Surrogate-model predictions

estimated HSE06 run on Hf0.5Zr0.5O2 in hafnia's polar orthorhombic form, with Hf and Zr in alternate (001) planes, Mg on Hf's site next to Mg on Zr's site (remark: shallow levels aren't counted) finished: ε(-2/-4) above the valence band maximum = 1.75 eV